Predictions of a model fitted to DFT (not first-principles results).

We ran ML-DFT (r2SCAN) on cubic Pd₂AgTe (space group Fm3̄m) (remark: probably metallic, and in good metals electrons carry most of the heat) and found that its lower limit of lattice thermal conductivity is 0.533 W m⁻¹ K⁻¹.
We ran ML-DFT (r2SCAN) on tetragonal SrTiNiP₂ (space group I4̄m2) and found that its bulk resistivity × electron mean free path is 227 ×10⁻¹⁶ Ω m².